Wherever a method is named below, the value is a machine-learned estimate of what it would give, not a calculation or measurement. Some random noise has been added.

For a system consisting of Cu(111) on baddeleyite-type HfO2(-111) with 8.0e14 atoms/cm² of C where the two meet (remark: not checked against measurements), the surrogate r2SCAN interfacial work of separation is 0.6 J/m².
What does surrogate HSE06 give for the trap binding energy (last interstitial only, all species neutral, positive if trapped) of a complex of one vacancy and one P on adjoining lattice sites in silicon after capturing Cu at an interstitial site? 3.9 eV.
The predicted pairing energy (isolated neutral defects minus neutral pair, positive if bound) for the nearest-neighbour configuration of Pt at a site normally held by C and the Ge-on-C substitution in diamond, using surrogate HSE06, is about -1.0 eV.
This section concerns the Sn_Ga substitutional defect adjacent to a single Ru atom replacing Ga in zinc-blende GaP, whose pair binding energy (neutral charge states, negative if unbound) in surrogate HSE06 is 0.4 eV.
For the work of separation (relaxed, with the impurity staying on whichever surface gives the lower energy) of Pt3Sn(111) in contact with S-ended Ti2SC(0001) (211 MAX structure) across an interface containing 1.1e15 Cl atoms per square centimetre (remark: this method has passed no lab check, and failed one on pairs that react), surrogate r2SCAN+rVV10 yields 0.5 J/m2.
Evaluating the neutral-pair binding energy (positive when the pair is more stable than its separate neutral parts) for the Zn_i defect and Ni substituting for Ge on neighbouring sites in germanium with surrogate HSE06 gives 1.8 eV.
The stepwise interstitial binding energy obtained with surrogate HSE06 for the Cl interstitial bound to a vacancy decorated with three Al on adjacent substitutional sites in Si (Fd-3m) (remark: all defects neutral) is 4.9 eV.
If you need the neutral-state binding energy for substitutional Sr on the B site paired with a single Na atom replacing B at nearest-neighbour distance in cubic BN, surrogate HSE06 gives 1.00 eV.
Surrogate HSE06 | the nearest-neighbour pair of one Cu atom in an interstitial position and a single Ta interstitial in bixbyite Sc2O3 | pairing energy (isolated neutral defects minus neutral pair, positive if bound) | 0.7 eV
The surrogate r2SCAN+rVV10 value of the relaxed film-substrate work of separation for the Re(0001)/zircon-type YVO4(100) boundary decorated with 1/2 ML of N (remark: this method failed a lab check: a work of adhesion's change between two substrates) is about 1.0 J/m².
The surrogate r2SCAN+rVV10 functional places the relaxed film-substrate work of separation for an interface holding 4.2 O atoms per square nanometre between Rh(111) and O-ended PdCoO2(0001) (delafossite structure) (remark: this method has passed no lab check, and failed one on pairs that react) at 2.3 J/m².
The surrogate HSE06 number for the pairwise binding energy of an interstitial O atom and an extra Hf atom between lattice sites side by side in SrTiO3 (I4/mcm) (remark: all defects neutral) is 4.34 eV.
If surrogate r2SCAN is used for the Fe interstitial at the junction of La5Si3 and Si(001) (remark: an idealized interface), the resulting dopant segregation energy is -1.9 eV.
Density functional theory with surrogate r2SCAN+rVV10 puts the relaxed separation work for the Bi(0001)/fluorite-type CoSi2(111) junction incorporating 1.3e15 Mn atoms per square centimetre (remark: this method has passed no lab check, and failed one on pairs that react) at 2.6 J/m².
Q: What is the surrogate r2SCAN interfacial segregation energy for B at an interstitial site at the interface of Co (hcp) on SiGe(110) (remark: an idealized interface)? A: about -4.4 eV.
The value we adopt for the surrogate r2SCAN segregation energy (final minus initial energy as the dopant leaves the semiconductor interior for the best interface site) of one N atom in place of a host Si atom at the interface that Si(111) forms with MgGa2 (relaxed from COD 1523559) (remark: an idealized interface) is -1.7 eV.
Applied to In(101) on B-ended CuAl2-type Mo2B(001) with 1.10 ML of C trapped beneath the film (remark: this method has passed no lab check, and failed one on pairs that react), surrogate r2SCAN+rVV10 gives the relaxed separation work (lower of the values for leaving the impurity on the film or on the substrate) as about 1.2 J/m².
